# Output of a DFT surrogate (not simulated directly)

BaAgAs (barium silver arsenide) (P6$_{3}$/mmc, no. 194), (0001) face, from the bulk band edges; ML-HSE06; ionization potential: 1.72 eV
Ge$_{3}$Se$_{2}$S$_{4}$ (Ibam, no. 72); ML-HSE06; predicted band gap: 2.46 eV
RbAgO$_{2}$H$_{2}$ (P2$_{1}$, no. 4); ML-r²SCAN+rVV10; energy of formation: -1.04 eV per atom
Ta$_{3}$Pt on top of a-Al$_{2}$O$_{3}$; ML-r2SCAN (remark: a learned potential made the glass); unrelaxed work of separation: 2.85 J/m²